Surrogate-model predictions

monoclinic Pd$_{7}$Se$_{2}$(10-1) on a tetragonal Cr$_{5}$B$_{3}$(101) substrate by ML-estimated r²SCAN+rVV10 => interface separation energy 4.01 J m⁻²
Fd-3m LaMg2(111) on Im-3m Ta(110) by ML-estimated r²SCAN+rVV10 => interface separation energy 2.71 J m⁻²
tetragonal copper gallium diselenide (110) on a cubic potassium bromide (100) substrate by ML-estimated r²SCAN+rVV10 => interface separation energy 0.22 J m⁻²
orthorhombic cobalt monoboride (210) on an orthorhombic molybdenum trioxide (100) substrate by ML-estimated r²SCAN+rVV10 (remark: this method failed a lab check: work of separation) => interface separation energy 1.24 J m⁻²